Surrogate-model predictions

We ran ML-predicted r²SCAN+rVV10 on a film of fcc Cu(110) on cubic KHgF₃(110) (remark: this method failed a lab check: work of separation) and found that its work of separation is 1.98 J/m².
When P4/mmm MnPt(101) on I4/mmm Mn2Au(110) is calculated with ML-predicted r²SCAN+rVV10, the work of separation is 3.25 J/m².
We ran ML-predicted r²SCAN+rVV10 on P6222 TaGe2(10-10) on Fmmm Cs2P3(001) (remark: this method failed a lab check: work of separation) and found that its work of separation is 0.47 J/m².
We ran ML-predicted r²SCAN+rVV10 on Be(0001) on B2O3(01−11) (trigonal boria structure) (remark: this method failed a lab check: a work of adhesion's change between two substrates) and found that its work of separation is 0.19 J/m².
When P21/m HfSe3(101) on Fm-3m Mg2Ge(111) is calculated with ML-predicted r²SCAN+rVV10, the work of separation is 0.89 J/m².
We ran ML-predicted r²SCAN+rVV10 on a film of tetragonal SrGa₄(112) on monoclinic Ga₄GeO₈(001) (remark: this method failed a lab check: work of separation) and found that its work of separation is 1.31 J/m².
We ran ML-predicted r²SCAN+rVV10 on a film of B3 BeTe(111)B on trigonal Li₂CeP₂(0001) and found that its work of separation is 0.91 J/m².
We ran ML-predicted r²SCAN+rVV10 on a film of hexagonal YGa₂(112̄0) on orthorhombic HfSi₂(021) and found that its work of separation is 2.27 J/m².
When a film of cubic InAs(110) on tetragonal Ba₃SiO₅(112) is calculated with ML-predicted r²SCAN+rVV10, the work of separation is 0.63 J/m².
When Pm-3m NbRh3(100) on I4/mmm Sr2TiO4(001) is calculated with ML-predicted r²SCAN+rVV10 (remark: this method failed a lab check: work of separation), the work of separation is 2.33 J/m².
When a film of trigonal Co₂AlSi₂(011̄1) on hexagonal MnAs(101̄0) is calculated with ML-predicted r²SCAN+rVV10, the work of separation is 2.03 J/m².
When a film of CuZn(110) on HfN(001) (rock salt structure) is calculated with ML-predicted r²SCAN+rVV10 (remark: this method has passed no lab check, and failed one on pairs that react), the work of separation is 2.49 J/m².
When a film of Mo(110) on N-terminated TaN(0001) (tungsten carbide structure) is calculated with ML-predicted r²SCAN+rVV10 (remark: this method has passed no lab check, and failed one on pairs that react), the work of separation is 5.69 J/m².
When Pn-3m SiC2N4(110) on Pm-3m LaAlO3(110) is calculated with ML-predicted r²SCAN+rVV10, the work of separation is 1.18 J/m².
We ran ML-predicted r²SCAN+rVV10 on a film of L21 Co₂MnSn(100) on skutterudite IrAs₃(100) (remark: this method failed a lab check: work of separation) and found that its work of separation is 3.04 J/m².
When a film of B2 TmTl(100) on hexagonal Ta₄AlC₃(0001) is calculated with ML-predicted r²SCAN+rVV10, the work of separation is 3.3 J/m².
We ran ML-predicted r²SCAN+rVV10 on Pnma PrScO3(001) on F-43m SiGe(110) and found that its work of separation is 1.67 J/m².
We ran ML-predicted r²SCAN+rVV10 on a film of D8m V₅Si₃(110) on scheelite ZrGeO₄(001) (remark: this method failed a lab check: work of separation) and found that its work of separation is 2.31 J/m².
When Pnma PdGe(011) on P63/mmc Nb2AlC(0001) is calculated with ML-predicted r²SCAN+rVV10, the work of separation is 3.62 J/m².
When a film of B2 TmTl(100) on orthorhombic CaTiO₃(010) is calculated with ML-predicted r²SCAN+rVV10 (remark: this method failed a lab check: work of separation), the work of separation is 3.49 J/m².
We ran ML-predicted r²SCAN+rVV10 on a film of Co2Si-type Ni₂Ge(001) on fcc Cu(100) and found that its work of separation is 3.7 J/m².
When a film of cubic ScAs(100) on orthorhombic AlInN₂(110) [wurtzite (10-10)] is calculated with ML-predicted r²SCAN+rVV10 (remark: this method failed a lab check: work of separation), the work of separation is 1.49 J/m².
We ran ML-predicted r²SCAN+rVV10 on P4/mmm FePt(001) on Pnma PtSi(101) and found that its work of separation is 3.73 J/m².
We ran ML-predicted r²SCAN+rVV10 on a film of Au(001) on Sn-terminated CaSnO₃(010) (orthorhombic perovskite structure) (remark: this method failed a lab check: a work of adhesion's change between two substrates) and found that its work of separation is 1.17 J/m².